Machine-learning estimates, not calculations

Compound  Method  Work of separation [J/m^2]
film of Bi2Ir2O7(100) on Ti5Te4(110)  estimated r2SCAN+rVV10  1.58